Surrogate-model predictions

ML-estimated r2SCAN+rVV10 run on cubic Ir (111)/cubic Ag2O (100) interface (remark: this method failed a lab check: work of separation) finished: ideal work of separation = 2.8 J/m²
ML-estimated r2SCAN+rVV10 run on Fm-3m Ag(100) on Pbcn W2C(010) finished: ideal work of separation = 2.74 J/m²
ML-estimated r2SCAN+rVV10 run on L12 ScRh3 (100)/cubic ZrRh3 (100) interface finished: ideal work of separation = 5.63 J/m²
ML-estimated r2SCAN+rVV10 run on P4/mmm FePt(101) on I4/mmm Ba2ZnN2(110) (remark: this method failed a lab check: work of separation) finished: ideal work of separation = 1.84 J/m²
ML-estimated r2SCAN+rVV10 run on CsCl-type YAg (111)/hexagonal Tc (0001) interface finished: ideal work of separation = 3.14 J/m²
ML-estimated r2SCAN+rVV10 run on CrSi2-type NbGe2 (0001)/CuAu-type NbIr (101) interface finished: ideal work of separation = 4.2 J/m²
ML-estimated r2SCAN+rVV10 run on orthorhombic MoGe2 (001)/tetragonal Zr2Ni (101) interface finished: ideal work of separation = 3.96 J/m²
ML-estimated r2SCAN+rVV10 run on tetragonal WSi2 (001)/tetragonal Y2Ge2O7 (001) interface (remark: this method failed a lab check: work of separation) finished: ideal work of separation = 1.55 J/m²
ML-estimated r2SCAN+rVV10 run on cubic NbO (100)/cubic MgSe2 (100) interface (remark: this method failed a lab check: work of separation) finished: ideal work of separation = 2.49 J/m²
ML-estimated r2SCAN+rVV10 run on P63/mmc Ta2AlC(0001) on F-43m ZnSe(111)B (remark: this method failed a lab check: work of separation) finished: ideal work of separation = 2.76 J/m²
ML-estimated r2SCAN+rVV10 run on hexagonal Tm (10-10)/TiO2 (100) [P42/mnm] interface (remark: this method failed a lab check: work of separation) finished: ideal work of separation = 3.01 J/m²
ML-estimated r2SCAN+rVV10 run on monoclinic NdS2 (010)/cubic GaAs (100) interface finished: ideal work of separation = 1.13 J/m²